Task: estimate the ML-DFT-r2SCAN result for one magnesium and one silicon atom with their lattice sites swapped in Ca$_2$MgSi$_5$ (No. 63) (charge: 0).
Answer: swap energy ΔE$_{swap}$ for two nearby atoms 0.69 eV

Task: estimate the ML-DFT-HSE06 result for Mn$_{Ca}$ in CaAl$_4$S$_7$ (No. 31) (remark: further charges may be stable).
Answer: charge-state transition level (-/0) referenced to the VBM 3.45 eV

Q: What does ML-r2SCAN+rVV10 give for K$_3$CeP$_2$S$_8$ (No. 14)?
A: The CBM effective mass is 31 m₀.

Q: What does ML-r2SCAN+rVV10 give for a-In$_{0.44}$W$_{0.2}$Si$_{0.21}$Zn$_{0.15}$O$_{1.83}$ (remark: a learned potential made the glass)?
A: The modulus of elasticity is 78 GPa.

Q: What does ML-DFT-r2SCAN give for rhodium containing dissolved boron at 600 kelvin?
A: The grain boundary segregation free energy is -1.18 eV.

Task: estimate the ML-DFT-HSE06 result for ThGe$_2$O$_6$ (No. 15).
Answer: total (electronic + ionic) dielectric constant 10.5

Q: What does ML-DFT-r2SCAN give for Cr3La on amorphous HfO2 (remark: a learned potential made the glass)?
A: The unrelaxed work of separation is 2.89 J/m2.

Task: estimate the ML-DFT-HSE06 result for a vanadium substitutional on Y in Y$_2$Ge$_2$O$_7$ (No. 11) (remark: further charges may be stable).
Answer: charge-state transition level (0/+) referenced to the VBM 2.26 eV